Estimated by a model fitted to DFT

* Cmcm NiB(111) on Pnnm CuSe2(001): ML-predicted r²SCAN+rVV10 ideal work of separation (W_sep) 1.54 J/m^2
* Fd-3m SrPd2(100) on I4/mcm Ni2B(101): ML-predicted r²SCAN+rVV10 ideal work of separation (W_sep) 2.77 J/m^2
* rhombohedral Pt3Te4(0001)/tetragonal Nb5Se4(100) interface: ML-predicted r²SCAN+rVV10 ideal work of separation (W_sep) 0.29 J/m^2
* Ag(001) on a Ta2O5(110) substrate: ML-predicted r²SCAN+rVV10 (remark: this method failed a lab check: a work of adhesion's change between two substrates) separation work 0.82 J/m^2
* orthorhombic SrCaGe(100)/trigonal SrMg2Sb2(10-11) interface: ML-predicted r²SCAN+rVV10 ideal work of separation (W_sep) 0.9 J/m^2
* rhombohedral CaSnO3(01-12)/rhombohedral MgPdF6(01-12) interface: ML-predicted r²SCAN+rVV10 ideal work of separation (W_sep) 0.68 J/m^2
* orthorhombic ZrSi(001)/tetragonal CoPt(001) interface: ML-predicted r²SCAN+rVV10 ideal work of separation (W_sep) 4.29 J/m^2
* rhombohedral Ti8C5(01-12)/tetragonal Sn(100) interface: ML-predicted r²SCAN+rVV10 ideal work of separation (W_sep) 2.43 J/m^2
* K(110) on a C49-structured TiSi2(010) substrate: ML-predicted r²SCAN+rVV10 (remark: this method has passed no lab check, and failed one on pairs that react) separation work 0.97 J/m^2
* cubic Al(100)/hexagonal Ni3N(10-11) interface: ML-predicted r²SCAN+rVV10 ideal work of separation (W_sep) 4.49 J/m^2
* cubic CoSi2(111)/hexagonal GaN(0001)A interface: ML-predicted r²SCAN+rVV10 (remark: this method failed a lab check: work of separation) ideal work of separation (W_sep) 3.57 J/m^2
* R-3m CuRhO2(10-11) on P42/mnm MgF2(100): ML-predicted r²SCAN+rVV10 ideal work of separation (W_sep) 1.08 J/m^2